Ca3Pu2Sc15Se28 [P3]; ML-DFT-r2SCAN; magnetic moment: 0.16 Bohr magnetons per atom
Y4ZnAl3 [R-3m]; ML-DFT-r2SCAN; Debye velocity: 3.4 km/s